triclinic BaTi(PO4)2 (P-1) by ML-r2SCAN shifted to the HSE06 gap -> birefringence at long wavelengths 0.054
triclinic PaP4Se10Cl5 (P-1) by ML-r2SCAN+rVV10 shifted to the HSE06 gap -> birefringence at long wavelengths 0.195
C16H16N6O12 (P-1) by ML-r2SCAN+rVV10 shifted to the HSE06 gap -> birefringence at long wavelengths 0.40
trigonal BaIrSbO6 (P312) by ML-r2SCAN shifted to the HSE06 gap -> birefringence at long wavelengths 0.270
monoclinic KLaBr4 (P2/m) by ML-r2SCAN+rVV10 shifted to the HSE06 gap -> birefringence at long wavelengths 0.071
monoclinic Bi2PdF8 (C2/m) by ML-r2SCAN+rVV10 shifted to the HSE06 gap -> birefringence at long wavelengths 0.087
MgSeO3 (Pbca) by ML-r2SCAN shifted to the HSE06 gap -> birefringence at long wavelengths 0.116
monoclinic Ag5O3F7 (C2) by ML-r2SCAN+U shifted to the HSE06 gap -> birefringence at long wavelengths 0.70
InMoO4F (C2/m) by ML-r2SCAN shifted to the HSE06 gap -> birefringence at long wavelengths 0.039
monoclinic KLiMn(CO3)(VO4) (P21) by ML-r2SCAN+U shifted to the HSE06 gap -> birefringence at long wavelengths 0.136
tetragonal In2WO6 (P42/mnm) by ML-r2SCAN shifted to the HSE06 gap -> birefringence at long wavelengths 0.091
tetragonal KNaMg2O3 (P42/mnm) by ML-r2SCAN shifted to the HSE06 gap -> birefringence at long wavelengths 0.0073
orthorhombic Cu3Cr2O9 (Pnma) by ML-r2SCAN shifted to the HSE06 gap -> birefringence at long wavelengths 0.143
monoclinic Ge11H16NO5P (P21) by ML-r2SCAN+rVV10 shifted to the HSE06 gap -> birefringence at long wavelengths 0.064
monoclinic K3PaO6 (P21/c) by ML-r2SCAN+rVV10 shifted to the HSE06 gap -> birefringence at long wavelengths 0.057
C12H13CuNO3 (P-1) by ML-r2SCAN+rVV10 shifted to the HSE06 gap -> birefringence at long wavelengths 0.30